Estimates, from a fitted model

RT ML-estimated fusion temperature of the platinum bromide PtBr4: 516 K
RT ML-estimated band gap energy of GeN8V2Zn5: 2.23 electron-volts